Q: What does ML-r²SCAN give for the (30-2) facet of As3N5 (#14)?
A: The surface formation energy is 0.4 J/m^2.

Q: What does ML-r²SCAN+rVV10 with HSE06 band edges give for the TeO2 (101) (paratellurite type)–Sb (0001) interface?
A: The n-type SBH is 1.7 eV.

Q: What does ML-HSE give for CsAgPSe3 (#14)?
A: The predicted bandgap is 2.5 eV.

Q: What does ML-HSE06 with spin–orbit coupling give for the junction between GaAs and AlxGa1−xP (x = 0.3125) on AlAs(110) (remark: this method failed a lab check)?
A: The VBM of GaAs relative to Al0.3125Ga0.6875P is 0.5 eV.

Task: estimate the ML-r²SCAN result for Cd7Te6S (R3m) (remark: without LO-TO splitting).
Answer: maximum zone-center phonon frequency (no LO-TO splitting) 249 1/cm

Q: What does ML-HSE06 with spin–orbit coupling give for the junction between InxGa1−xP (x = 0.3125) and ZnSe on InP(110) (remark: this method failed a lab check)?
A: The VBM of In0.3125Ga0.6875P relative to ZnSe is 0.5 eV.

Task: estimate the ML-r²SCAN result for the (101) surface of ZrFeGe2 (Pbam).
Answer: electron work function 4.1 eV

Task: estimate the ML-r²SCAN result for the (101) surface of BaPoO3 (P21/m).
Answer: surface formation energy 0.3 J/m^2

Q: What does ML-r²SCAN with HSE06's shift give for amorphous Hf55Zr25Fe20 oxide (remark: a learned potential made the glass; this method failed a lab check)?
A: The predicted Tauc optical gap is 4.5 eV.

Q: What does ML-r²SCAN give for Zn3B11C12N11 (#6)?
A: The incompressibility is 113 GPa.

Q: What does ML-r²SCAN give for Y6N2PMg3 (#12)?
A: The ωp is 2.2 eV.

Q: What does ML-r²SCAN, quasi-harmonic to first order give for Ta7MoC3N6 (#59)?
A: The r2SCAN-calculated average linear thermal expansivity at T = 300 K is 5 10⁻⁶/K.

Q: What does ML-r²SCAN give for YTiNbO6 (#163)?
A: The ΔHf is -3.4 eV/atom.

Q: What does ML-r²SCAN give for Mg23.8Al17.2Si3.1O55.8 glass (remark: a learned potential made the glass)?
A: The formation energy per atom is -3.0 eV/atom.

Task: estimate the ML-r²SCAN result for the (0001) facet of ZnAl3O5 (#166).
Answer: surface formation energy 0.5 J/m^2

Task: estimate the ML-r²SCAN with HSE06 band edges result for a Fe3Ge/Si (001) stack (remark: this method failed a lab check).
Answer: n-type SBH 0.5 eV

Q: What does ML-r²SCAN with hybrid band edges give for amorphous Ta0.8Sc0.2O2.3 on Si3Ge (remark: a learned potential made the glass; this method failed a lab check)?
A: The CBM of Ta0.8Sc0.2O2.3 relative to Si3Ge is 1.0 eV.

Task: estimate the ML-DD-RSH-CAM result for P vacancy in Na6GaP3 (P-1) (remark: further charges may be stable).
Answer: ε(0/-1) − Ev 2.0 eV

Q: What does ML-r²SCAN give for Li4MgZn2S5 (#115)?
A: The r2SCAN electronic dielectric constant is 4.3.

Task: estimate the ML-r²SCAN+U result for Ti17O24P6 (#5).
Answer: hole effective mass 13 m₀

Q: What does ML-r²SCAN give for Be3CaF8 (#139) (remark: without LO-TO splitting)?
A: The maximum zone-center phonon frequency (no LO-TO splitting) is 911 1/cm.

Q: What does an ML model of the study of adsorption in HSE06 (starting from r²SCAN's structures) give for the (101) facet of WCuP (#62)?
A: The DFT-HSE06 adsorption energy of atomic oxygen is -0.7 eV.

Task: estimate the ML-r²SCAN result for a Zr2Si/InAlP2 (110) stack.
Answer: γ_int 0.2 J/m^2

Q: What does ML-r²SCAN give for Sr15Sc5Mn24Ga4 (#139)?
A: The elastic shear modulus is 22 GPa.